1. Ba2Bi2Br16Mn3Ni9O5 (space group P1): ML-HSE06 estimated band gap 2.6 eV
2. Ba2RuO6 (space group Cm): ML-r2SCAN bulk modulus 54 GPa
3. GeSi7 (space group P-43m), In on Ge's site: ML-DD-RSH-CAM (remark: further charges may be stable) transition level above valence band (0/-1) 0.0 eV
4. CaMgAlPN4 (space group P31): ML-r2SCAN mean electron mass 0.6 electron masses
5. STe2Zn3 (space group Cc), vacant Zn site (VZn), in the growth limit that most favours this defect: ML-r²SCAN+rVV10 with HSE06 band edges (remark: further charges may be stable) formation energy with Fermi level in mid gap 0.6 eV
6. a-Si0.89Ga0.11O1.463N0.321: ML-r²SCAN+rVV10 (remark: a learned potential made the glass) Young's modulus 92 GPa
7. amorphous Al5Si7S88: ML-r²SCAN+rVV10 (remark: a learned potential made the glass) Young's modulus 11 GPa
8. Sr5Ti2N6 (space group P-1), Sr and Ti on each other's sites, charge: 0: ML-r2SCAN energy to exchange two nearby atoms 3.0 eV
9. Ca6Ga2As (space group Fm-3m), (111) surface: ML-PBEsol work function 3.1 eV
10. Hf5RhTe3(11-20) surface (space group P6_3/mcm): ML-PBEsol surface energy 0.9 J/m²
11. B12MgNi (space group P4/mmm): ML-r2SCAN plasma frequency 2.0 eV
12. Fe13Sb3(100) surface (space group Amm2): ML-RPBE adsorption energy of O by RPBE -0.1 eV
13. Cs3Sb4 (space group Cmcm), diffusion of interstitial Sb, path: the easiest: ML-r²SCAN on a learned potential's paths migration barrier 0.4 eV
14. Ba2AcAg5S6 (space group C2/m): ML-GW (G0W0@r²SCAN) estimated band gap 2.5 eV
15. FOY (space group P2_1/c), N atom occupying an O lattice site (NO): ML-HSE06 (remark: further charges may be stable) transition level above valence band (0/-1) 2.5 eV
16. Zr3TiCoNi2Pd6Pt3 (space group Amm2): ML-r2SCAN plasma frequency 2.8 eV
17. Al(110)/ML HfSe2 junction: ML-r²SCAN+rVV10 with HSE06 band edges (remark: this method failed a lab check) electron barrier 0.2 eV
18. Ga2Ni4Zn3 (space group P4/mmm): ML-r2SCAN resistivity at 300 K 10 μΩ cm
19. PbHf0.5Sn0.5O3/LaScO3 on SrZrO3(001): an ML model of a dielectric-dependent hybrid with spin–orbit coupling (remark: this method failed a lab check) electron barrier from the first layer into the second 2.1 eV
20. CaCdO4 (space group Pnn2): ML-r2SCAN estimated band gap 2.5 eV
21. K4SrN2 (space group R-3m): ML-r²SCAN+rVV10 mean electron mass 0.3 electron masses
22. β-AlGaO3/β-Ga2O3 interface, strained to β-In0.25Ga1.75O3 (001): an ML model of a dielectric-dependent hybrid with spin–orbit coupling (remark: this method failed a lab check) electron barrier from the first layer into the second -0.9 eV
23. Nb2CS2/ML ZrS3 junction: ML-r²SCAN+rVV10 unrelaxed work of separation 0.3 J/m²
24. bilayer SiI: ML-r²SCAN+rVV10 (remark: this method failed a lab check) work of separation 0.21 J/m²